Estimates, from a fitted model

For each compound: ML-estimated bulk modulus K [GPa]; ML-estimated energy of formation [eV/atom]; ML-estimated isotropic shear modulus [gigapascals]
Co3B1.9Cr0.1Si6O18: 103 -2.7 60
Fe4TiP12: 156 -0.53 130
N3O: 8.1 0.37 4.7
Tl3ZnO2: 31.6 -0.76 13
BiKF4: 42.3 -2.6 21
Zn2FeBO5: 150 -2.0 57
GaC6: 133 0.19 110
Ca0.98Sr0.02: 17.8 -0.04 8
AgYO2: 116 -2.5 34
ZrC0.04N0.76: 213 -1.8 120
Li20Cs3Te13: 21.8 -1.2 15
Ru6NiSb2: 213 -0.06 80
Yb2NdWO6: 159 -3.2 67
Ni12Si17B8O58 (P-4, tetragonal): 130 -2.6 79
Sr1.01Fe0.01Si0.931Ge0.049Sn1.01O5: 114 -2.8 54
SbCuSeO: 79 -0.71 32
CoSe0.78S1.22: 95 -0.50 59
KBr3: 9.4 -1.1 4.7
ScRbBr4: 13.6 -2.0 7.4
InTa0.1N0.9: 127 -0.21 57
Sr4SeS2: 45.2 -2.1 23
MgF: 66 -2.7 41
Nb0.99Ni0.01C0.98: 297 -0.72 200
Ca0.2Co0.8Cr2O4: 209 -2.2 80
LiNb2C: 136 -0.40 71
Se7Si2Yb2: 42.5 -1.2 19
AlMnRhCo: 174 -0.52 80
Br5Cs2Er: 13.4 -2.2 6.8
Li2Ga0.04Rh0.96O3: 103 -1.7 48
FeSb: 84 -0.08 57
PH4As4S6Cl: 14.4 -0.17 7.4
Co0.97Ti0.03: 185 -0.02 77